| formula | space group | case | functional | remark | result |
|---|---|---|---|---|---|
| HfSbS (0 1 0) | #14 | from the bulk band edges | ML-r2SCAN meta-GGA | - | ionization energy 4.8 eV |
| glassy Zr33.9P4.6O25.8N35.7 | - | - | ML-r²SCAN+rVV10 | a learned potential made the glass | formation energy -2.4 eV/atom |
| MgZnSi2O6 | C2/c | (111) surface, from the bulk band edges | ML-r2SCAN meta-GGA | - | ionization energy 7.3 eV |
| Mo2C (010) deposited on GaSe (0001) [P63/mmc] | - | - | ML-r²SCAN+rVV10 with HSE06 band edges | this method failed a lab check | electron barrier 0.6 eV |
| CdYCsS3 (1 1 2) | #63 | - | ML-r2SCAN meta-GGA | - | ionization energy 5.2 eV |
| RuSn4GaIn2Mg2 | #147 | - | ML-r2SCAN meta-GGA | - | formation energy 0.0 eV per atom |
| La2Hf2O7 (110) on top of GdGaO3 (100) | - | - | ML-r²SCAN+rVV10 with HSE06 band edges | 4f levels left out | valence offset (film less substrate) 0.8 eV |
| Ca9Y2Se12 | Cmcm | - | ML-HSE06 hybrid DFT | - | formation energy -2.2 eV per atom |
| Y3Ir on amorphous HfO2 | - | - | ML-r2SCAN meta-GGA | a learned potential made the glass | unrelaxed work of separation 3.3 J/m² |
| ordered Zr0.5Ti0.5Rh | #63 | - | ML-r2SCAN meta-GGA | - | shear modulus 55 GPa |
| Os(0001) on AlPO4(10−12) (berlinite structure) | - | - | ML-r²SCAN+rVV10 with HSE06 band edges | - | electron barrier 3.1 eV |
| MgPd/Si (100) contact | - | - | ML-r²SCAN with HSE06 band edges | this method failed a lab check | electron barrier 0.5 eV |
| Ni20Sr3B6 | #225 | - | ML-DFT (PBEsol) | - | bulk modulus 175 GPa |
| Os10Ac6C4O35 | #194 | - | ML-r2SCAN meta-GGA | without LO-TO splitting | highest zone-center phonon 1363 cm⁻¹ |
| PaBiNa2O6 (10-17) | #146 | - | ML-r2SCAN meta-GGA | - | ionization energy 5.5 eV |
| AlPd5Mg2 | #55 | - | ML-r2SCAN meta-GGA | - | plasma frequency 4.4 eV |